Machine-learning estimates, not calculations

WC-type ZrTe(11-20) on tetragonal YSi2(001)
functional: ML-r2SCAN+rVV10
ideal work of separation (W_sep): 1.48 J/m2

Mg(0001) on AlF3(10−10) (rhombohedral trifluoride structure)
functional: ML-r2SCAN+rVV10
remark: this method failed a lab check: a work of adhesion's change between two substrates
separation work: 0.67 J/m2

tetragonal Mo2N(101) on trigonal Ni2In3(10-10)
functional: ML-r2SCAN+rVV10
ideal work of separation (W_sep): 4.33 J/m2

Cu(111)/VN(001) interface
functional: ML-r2SCAN+rVV10
remark: this method has passed no lab check, and failed one on pairs that react
separation work: 1.83 J/m2

tetragonal Ta2Ni(101) on hexagonal SrP(10-10)
functional: ML-r2SCAN+rVV10
remark: this method failed a lab check: work of separation
ideal work of separation (W_sep): 2.92 J/m2

M'-type GdTaO4(010) on rhombohedral SmSI(0001)
functional: ML-r2SCAN+rVV10
ideal work of separation (W_sep): 0.26 J/m2

NaCl-type PaN(111) on rhombohedral InSe(0001)
functional: ML-r2SCAN+rVV10
remark: this method failed a lab check: work of separation
ideal work of separation (W_sep): 2.11 J/m2

Fd-3m YPt2(100) on Fm-3m Co2MnSi(110)
functional: ML-r2SCAN+rVV10
ideal work of separation (W_sep): 3.25 J/m2

WC-type ZrTe(10-10) on hexagonal Si3N4(10-10)
functional: ML-r2SCAN+rVV10
remark: this method failed a lab check: work of separation
ideal work of separation (W_sep): 0.62 J/m2

orthorhombic ScGe(010) on MAX-phase Ti2GaN(0001)
functional: ML-r2SCAN+rVV10
ideal work of separation (W_sep): 3.04 J/m2

tetragonal V8N(100) on inverse perovskite Ti3AlN(100)
functional: ML-r2SCAN+rVV10
ideal work of separation (W_sep): 4.15 J/m2

face-centered cubic Al(110) on cubic PtAl(110)
functional: ML-r2SCAN+rVV10
ideal work of separation (W_sep): 3.27 J/m2

Pnma MgB4(100) on Pbcn AlTaO4(010)
functional: ML-r2SCAN+rVV10
ideal work of separation (W_sep): 1.03 J/m2

hexagonal TaS2(0001) on cubic MgAl2O4(110)
functional: ML-r2SCAN+rVV10
remark: this method failed a lab check: work of separation
ideal work of separation (W_sep): 0.39 J/m2